Estimated by a model fitted to DFT

## m-HfO2, complex of a Li atom occupying a Hf site and a H atom at an interstitial site
ML-estimated HSE06 results
association energy for Li_Hf(-1) + H_i(+1) → Li_Hf–H_i(0): 1.11 eV

## α-Al2O3, Zn_Al-O_i complex
ML-predicted HSE06 results
remark: shallow levels aren't counted
-1/-3 charge-state transition energy above the VBM: 4.65 eV

## silicon, complex of a single K interstitial and substitutional C on the Si site at nearest-neighbour separation
ML-estimated HSE06 results
remark: shallow levels aren't counted
E(+1/-1) − E_VBM: 1.1 eV

## HfZrO4 in Pc, La_Hf substitutional defect next to a single Cu atom replacing Hf, an ordered alloy
ML-estimated HSE06 results
binding energy of the neutral pair: 1.28 eV

## alpha-quartz SiO2 in P3221, Nb replacing a Si atom next to a F interstitial
surrogate HSE06 results
remark: shallow levels aren't counted
position of the 0/-1 level above the VBM: 5.81 eV

## wurtzite GaN, Au on interstitial sites in charge state -1
ML-estimated r2SCAN results
migration barrier: 0.87 eV